ErSb/Si(100) interface by ML-r2SCAN => interface energy 1.07 J m-2
BiSc31O32(O2)16(110) surface (#8) by ML-r2SCAN => ionization potential (IP) 5.90 eV
GeSe2 (#14), interstitial Br atom by an ML model of the study of a defect (r2SCAN, against HSE06's band edges) (remark: further charges may be stable) => ΔE_f of the defect at midgap under optimal growth conditions for its formation 1.45 eV
TbMgPb (#139) by ML-r2SCAN => G 38.5 GPa
Ba4Dy4SnO12 (R32) by ML-HSE06 => ion-clamped dielectric constant 3.75
HfU3Sn3Br6O8 (C2) by ML-r2SCAN+rVV10 => CBM effective mass 8.2 mₑ
Hg2ZnFe(CN)6 (#225) by ML-r2SCAN => CBM effective mass 1.41 mₑ
Si3Pt2O10 (P21/m) by ML-r2SCAN => estimated energy gap 1.74 eV
YGa2/Si(110) interface, with Mo segregated at the interface by ML-r2SCAN with HSE06 band edges (remark: this method failed a lab check) => Schottky barrier height for electrons 0.42 eV
crystalline Ti3AuC4 on amorphous SiO2 by ML-r2SCAN (remark: a learned potential made the glass; this method failed a lab check) => WF_eff 4.24 eV
ScTiAsO (#129) by ML-r2SCAN => estimated energy gap 0.00 eV
SrAgSi (#187) by ML-r2SCAN => G 27.3 GPa